* orthorhombic K9LaMg2Mn3O15 (space group Immm, no. 71): ML-r2SCAN+U and HSE06 ΣI_IR 16385 km/mol